Estimated by a model fitted to DFT

Calculations on body-centered cubic W(100) on top of Ca2V2O7(101) with estimated r²SCAN+rVV10 (remark: this method failed a lab check: work of separation) yield a work of separation of 2.09 J m-2.
With estimated r²SCAN+rVV10, we obtain for Ni(110) on top of Na3P(10-10) (remark: this method failed a lab check: work of separation) a work of separation of 1.8 J m-2.
Calculations on NbC(100) on top of CdF2(110) with estimated r²SCAN+rVV10 (remark: this method failed a lab check: work of separation) yield a work of separation of 1.28 J m-2.
Calculations on Ta5Si3(110) on top of CuAl2(211) with estimated r²SCAN+rVV10 yield a work of separation of 3.94 J m-2.
With estimated r²SCAN+rVV10, we obtain for Zr3Te(100) on top of cubic CdS(100) (remark: this method failed a lab check: work of separation) a work of separation of 2.64 J m-2.
Calculations on Pm-3n Mo3Ge(111) on Fd-3m Si(111) with estimated r²SCAN+rVV10 (remark: this method failed a lab check: work of separation) yield a work of separation of 4.2 J m-2.
Calculations on PtGe(001) on top of NdRhO3(001) with estimated r²SCAN+rVV10 (remark: this method failed a lab check: work of separation) yield a work of separation of 2.12 J m-2.
Calculations on I4/mmm WSi2(110) on Fm-3m TaN(100) with estimated r²SCAN+rVV10 yield a work of separation of 3.21 J m-2.
Calculations on F-43m ZnSe(100) on C2/c Ba2ZnO3(001) with estimated r²SCAN+rVV10 yield a work of separation of 1.09 J m-2.
Calculations on C2/c Ta6S(001) on Pm-3m RbCaF3(110) with estimated r²SCAN+rVV10 (remark: this method failed a lab check: work of separation) yield a work of separation of 1.05 J m-2.
Calculations on PtSn2(110) on top of NaScO2(10-14) with estimated r²SCAN+rVV10 (remark: this method failed a lab check: work of separation) yield a work of separation of 0.53 J m-2.
With estimated r²SCAN+rVV10, we obtain for Fd-3m Ge(100) on P-4m2 InGaP2(001) [zincblende (100)] a work of separation of 1.7 J m-2.